Estimated by a model fitted to DFT

Within surrogate r²SCAN+rVV10, the Tl(0001)/CaMoO4(001) interface (remark: this method failed a lab check: a work of adhesion's change between two substrates) is found to have a work of separation (WoS) of 0.4 J/m². Within surrogate r²SCAN+rVV10, the CaGa2As2(10-14) (R-3m)/RbO(011) (Immm) interface is found to have a work of interfacial separation of 0.38 J/m². the ZnAl2Se4(100) (I-4)/ZnO(11-20) (P63mc) interface was studied in surrogate r²SCAN+rVV10, where its work of interfacial separation equals 0.45 J/m². the TiAl(101)/HfN(110) interface was studied in surrogate r²SCAN+rVV10 (remark: this method has passed no lab check, and failed one on pairs that react), where its work of separation (WoS) equals 3.35 J/m². the WSi2(110) (I4/mmm)/Tb2O2Te(103) (I4/mmm) interface was studied in surrogate r²SCAN+rVV10 (remark: this method failed a lab check: work of separation), where its work of interfacial separation equals 1.49 J/m². Within surrogate r²SCAN+rVV10, R-3m RbHoSe2(10-11) on Fm-3m GeTe(100) is found to have a work of interfacial separation of 0.43 J/m². the SnSe(100) (Pnma)/Pr2O2Te(101) (I4/mmm) interface was studied in surrogate r²SCAN+rVV10, where its work of interfacial separation equals 0.59 J/m². Within surrogate r²SCAN+rVV10, the AgScSe2(10-12) (P-3m1)/SrCaSi(001) (Pnma) interface is found to have a work of interfacial separation of 1.19 J/m². the Rb2Te(110) (Fm-3m)/SrSnO3(001) (Pnma) interface was studied in surrogate r²SCAN+rVV10, where its work of interfacial separation equals 0.82 J/m². Within surrogate r²SCAN+rVV10, the Nb5Se4(100) (I4/m)/Mo5Ge3(110) (I4/mcm) interface is found to have a work of interfacial separation of 1.59 J/m². Within surrogate r²SCAN+rVV10, Fm-3m Mg2Ge(111) on Fm-3m PbTe(111) is found to have a work of interfacial separation of 0.81 J/m². Within surrogate r²SCAN+rVV10, the GdNbO4(010) (C2/c)/CaGeN2(110) (I-42d) interface is found to have a work of interfacial separation of 1.34 J/m². Within surrogate r²SCAN+rVV10, the TaB2(10-11) (P6/mmm)/YAlO3(001) (Pnma) interface (remark: this method failed a lab check: work of separation) is found to have a work of interfacial separation of 1.58 J/m². Pm-3m TaIr3(100) on Fm-3m Al(110) was studied in surrogate r²SCAN+rVV10, where its work of interfacial separation equals 5.68 J/m². the Cu(100) (Fm-3m)/NdPt2(110) (Fd-3m) interface was studied in surrogate r²SCAN+rVV10, where its work of interfacial separation equals 2.93 J/m². the YbSi2(11-20) (P6/mmm)/Al2O3(0001) (R-3c) interface was studied in surrogate r²SCAN+rVV10 (remark: this method failed a lab check: work of separation), where its work of interfacial separation equals 1.6 J/m². Within surrogate r²SCAN+rVV10, Pm-3m TiIr3(111) on I41/amd SrCu2O2(100) (remark: this method failed a lab check: work of separation) is found to have a work of interfacial separation of 2.06 J/m². Within surrogate r²SCAN+rVV10, the MoSi2(001) (I4/mmm)/Ba3SiO5(001) (I4/mcm) interface (remark: this method failed a lab check: work of separation) is found to have a work of interfacial separation of 1.45 J/m². Within surrogate r²SCAN+rVV10, the Ir(001)/TiAl-terminated Ti3AlN(001) interface (remark: this method has passed no lab check, and failed one on pairs that react) is found to have a work of separation (WoS) of 5.56 J/m². the BaF2(111) (Fm-3m)/SrO(100) (Fm-3m) interface was studied in surrogate r²SCAN+rVV10, where its work of interfacial separation equals 0.54 J/m². Within surrogate r²SCAN+rVV10, P63/mmc Nd(0001) on P63/mcm Hf5Si3(0001) is found to have a work of interfacial separation of 2.68 J/m². Within surrogate r²SCAN+rVV10, the V2AlC(0001) (P63/mmc)/Sr3SiO(100) (Pnma) interface (remark: this method failed a lab check: work of separation) is found to have a work of interfacial separation of 1.41 J/m². Within surrogate r²SCAN+rVV10, the Cu2SnTe3(010) (Imm2)/Hf3Si2(110) (P4/mbm) interface is found to have a work of interfacial separation of 2.72 J/m². the In(001) (I4/mmm)/LaRh(001) (Cmcm) interface was studied in surrogate r²SCAN+rVV10, where its work of interfacial separation equals 2.07 J/m².